Predictions of a model fitted to DFT for materials that may not exist.

PbNpO2(PO4)·H2O in #14 by ML-r²SCAN -> ΔH_f -2.22 eV per atom
LaIrGa3 in #11 by ML-r²SCAN -> ΔH_f -0.72 eV per atom
Ca2MgAs2 in Ibam by ML-r²SCAN+rVV10 -> ΔH_f -1.22 eV per atom
BaMg2(BS3)2 in #2 by ML-r²SCAN -> ΔH_f -1.26 eV per atom